ML-r²SCAN gives Sb in Co at 800 K a grain boundary segregation free energy of -0.66 eV.
ML-HSE predicts that Ba3In2O5Te in P4/mmm has a high-frequency dielectric constant ε_∞ of 4.86.
ML-r²SCAN gives amorphous Ta30Ge28Se42 (remark: a learned potential made the glass) a static relative permittivity ε_r of 17.8.
ML-HSE gives the Br(O) defect in Ga2O3 in R-3c (remark: further charges may be stable) a trap level E_t − E_v (+/0) of 4.58 eV.
ML-r2SCAN+rVV10 with HSE06 band edges predicts that a CaCd2P2 (0001)/Zr3GeO8 (001) junction has a VBO (CaCd2P2 relative to Zr3GeO8) of 4.24 eV.
ML-r2SCAN+rVV10 with HSE06 band edges gives ML antimonene on an Au (111) electrode (remark: this method failed a lab check) a barrier height Φ_Bn of 0.76 eV.
ML-r2SCAN+rVV10 gives amorphous Sb39Ge10Se51 (remark: a learned potential made the glass) a formation energy of -0.13 eV atom⁻¹.
ML-r²SCAN predicts that IrCuZn2 in I4/mmm has a formation energy from the elements of -0.23 eV atom⁻¹.
ML-r2SCAN+rVV10 gives C6H2Cl4 in I4 a hole effective mass of 4.9 m0.
ML-r²SCAN predicts that NdRh3Si2 in Imma has a formation energy from the elements of -1.10 eV atom⁻¹.
ML-r2SCAN+rVV10 predicts that amorphous Si52Ti48 oxide (remark: a learned potential made the glass) has a Young's modulus (Y) of 71 GPa.
ML-r²SCAN gives Ba2Ti3PtO12 in P3 (at 300 K) a lattice thermal conductivity κ_l in the absence of isotopic disorder of 1.93 W m⁻¹ K⁻¹.
ML-HSE gives the H(i) defect in LaMg2ZnP3 in P63/mmc (remark: further charges may be stable) a trap level E_t − E_v (+/0) of 1.00 eV.
ML-r2SCAN with hybrid band edges gives amorphous Si0.6Hf0.4O2 on InGaAs2 (remark: a learned potential made the glass; this method failed a lab check) a conduction-band offset ΔE_c (Si0.6Hf0.4O2 relative to InGaAs2) of 3.94 eV.
ML-r²SCAN gives the (0001) surface of FeCoSi2 in R3 a work function φ of 4.59 eV.
ML-r2SCAN+rVV10 with HSE06 band edges predicts that Cu2WS4 (001) covered by W2C (010) (remark: this method failed a lab check) has a barrier height Φ_Bn of 0.83 eV.
ML-HSE06+SOC gives the AlP0.1875As0.8125–AlP0.25As0.75 heterointerface (substrate: GaAs(001)) (remark: this method failed a lab check) a CBO (AlAs0.75P0.25 relative to AlAs0.8125P0.1875) of -0.03 eV.
ML-r²SCAN predicts that Cr12O32N in Amm2 has a formation energy from the elements of -1.72 eV atom⁻¹.
ML-GGA-PBEsol gives Ga6CN2 (0001) in P-31m a surface energy γ of 0.62 J m-2.
ML-r²SCAN gives Rb3GdV2O8 in P21/m a CBM effective mass of 4.1 m0.
ML-r²SCAN predicts that Sr2Zn4Ga3Sn in P-4m2 has a plasma frequency of 5.37 eV.
ML-r²SCAN gives Fe12Si2Ge7 in P-6 a formation energy from the elements of 0.04 eV atom⁻¹.
ML-r²SCAN gives Mg2Pt3Si (0001) in R-3m a surface energy γ of 1.43 J m-2.
ML-RPBE gives Pd3InAs3 (230) in Pmn21 a RPBE adsorption energy of C of 3.84 eV.
ML-r²SCAN gives the (310) surface of LiAg3S2 in C2/m an ionisation energy of 5.16 eV.
ML-r²SCAN predicts that Mg5Ga6O14 in P41 has a G-modulus of 94 GPa.
ML-r²SCAN predicts that Mg2HfO4 in Pnma (temperature: 300) has an average lattice thermal conductivity κ_L at 300 K without isotope scattering (Boltzmann transport equation, r2SCAN) of 4.4 W m⁻¹ K⁻¹.
an ML model of the study of a defect (r2SCAN, against HSE06's band edges) predicts that the As(Te) defect in ordered CdTe0.5S0.5 in R3m (remark: further charges may be stable) has a defect formation enthalpy at mid-gap E_F under the growth conditions most favourable to the defect of 0.52 eV.
ML-r2SCAN+rVV10 with HSE06 band edges predicts that a SnF4 (001)/PbCl2 (100) junction has a VBO (SnF4 relative to PbCl2) of -3.86 eV.
ML-r²SCAN predicts that Zr4IrRh in P4/mmm has an incompressibility of 147 GPa.
ML-r2SCAN+rVV10 predicts that NiAl(110) on TiO2(101) (rutile structure) (remark: this method failed a lab check) has an interface separation energy of 1.20 J m-2.
ML-r2SCAN+rVV10 with HSE06 band edges gives the Cl(i) defect in AuO2 in P21 (in the growth regime where the defect forms most readily) (remark: further charges may be stable) a ΔH_f (E_F = E_VBM + E_g/2) of 3.53 eV.